* Mg2TaMoO6 (R3): ML-r2SCAN+U slope of E_g versus pressure -7 meV/GPa
* C16H20O2 (P-1): ML-r2SCAN shifted to the HSE06 gap predicted absorption onset relative to the band gap 0.07 eV